# Predictions of a model fitted to DFT for possibly hypothetical materials (not first-principles results)

With ML-r2SCAN+D4, we obtain for V4AuN2H14Br4 (space group P2_1/c) a shear modulus of 10 GPa.
With ML-r²SCAN, we obtain for Ca3Mo on amorphous HfSiO4 with 4.5 O/nm² between them (remark: a learned potential made the glass; this method failed a lab check) an effective work function of 3.7 eV.
With ML-r2SCAN with HSE06 band edges, we obtain for a C dopant on an O site (C(O)) in GeS2O6 (space group P2_1/c) (remark: further charges may be stable) a transition level above valence band (0/-1) of 3.7 eV.
With ML-r²SCAN, we obtain for ZnPtSr2 (space group P6_3/mmc) a mean linear thermal expansion at 300 K of 16 ppm/K.
Calculations on WIn2O7 (space group I4/m) with ML-r2SCAN+rVV10 yield a bulk modulus of 104 GPa.
With ML-r2SCAN+rVV10, we obtain for In(101) on Ru-ended RuSi(111) (caesium chloride structure) (remark: this method failed a lab check) a work of separation of 2.1 J/m².
Calculations on Sb(0001) deposited on orthorhombic perovskite-structured YAlO3(001) with ML-r2SCAN+rVV10 with HSE06 band edges yield an electron barrier of 4.0 eV.
With ML-r2SCAN with HSE06 band edges, we obtain for a H interstitial (H(i)) in GaSc3Te6 (space group Cmc2_1) (in the growth that favours it most) (remark: further charges may be stable) a formation energy with Fermi level in mid gap of 1.5 eV.
With ML-r2SCAN+rVV10, we obtain for rhombohedral ZnSnF6(01-12) covered by cubic YPt2(110) (remark: this method failed a lab check) a work of separation of 2.7 J/m².
With ML-r2SCAN+rVV10 with HSE06 band edges, we obtain for Ni(111) deposited on B-type pentoxide-structured Ta2O5(100) an electron barrier of 0.9 eV.
With ML-r²SCAN, we obtain for the (110) face of RhAg4Ni5Mn4Sc7 (space group I-4) a surface energy of 1.5 J/m2.
With an ML model of a dielectric-dependent hybrid+SOC, we obtain for KSbO3/Ba0.5Pb0.5TiO3 on LaGaO3(001) (remark: this method failed a lab check) a hole barrier from the first layer into the second of -1.5 eV.
With ML-r²SCAN, we obtain for Li2CaCrC2H2 (space group Cmcm) a predicted band gap of 0.0 eV.
With ML-r2SCAN+rVV10 with HSE06 band edges, we obtain for single-layer GeSe on a graphite electrode (remark: this method failed a lab check) an electron barrier of 1.4 eV.
With ML-r²SCAN, we obtain for CaScGeIn (space group F-43m) a plasma frequency of 5.2 eV.
With ML-HSE06, we obtain for glassy 56.9SiO2–20.8La2O3–18.1Al2O3–4.2TiO2 (mol%) (remark: a learned potential made the glass) a predicted gap with tail states of 5.3 eV.
Calculations on a hexagonal SrAgP(10-10)/cubic ZnTe(110) junction with ML-r2SCAN+rVV10 with HSE06 band edges yield a valence offset (film less substrate) of 1.1 eV.
Calculations on amorphous Si54B38Hf8 oxide with ML-r2SCAN with HSE06's shift (remark: a learned potential made the glass; this method failed a lab check) yield a predicted Tauc gap of 6.9 eV.
With ML-HSE06, we obtain for PtFe3ZnLi2F14 (space group Cm) a predicted band gap of 2.4 eV.
Calculations on AlNaCs2H6 (space group R-3m) with ML-HSE06 yield a predicted band gap of 3.6 eV.
Calculations on AlSb/In0.75Al0.25As0.4375P0.5625 on GaSb(110) with ML-HSE06+SOC (remark: this method failed a lab check) yield an electron barrier from the first layer into the second of -1.0 eV.
With an ML model of the study of a defect (r2SCAN, against HSE06's band edges), we obtain for an Al interstitial (Al(i)) in Ca4GeN4 (space group P2_1/c) (remark: further charges may be stable) a defect's formation energy in mid-gap, under the growth that favours it of 2.8 eV.
Calculations on the (11-20) face of BeCd3Te4 (space group P3m1) with ML-r2SCAN+rVV10 yield an ionization energy of 5.5 eV.
With ML-r²SCAN, we obtain for the (311) face of Co3Cr3C (space group Fd-3m) a surface energy of 2.5 J/m2.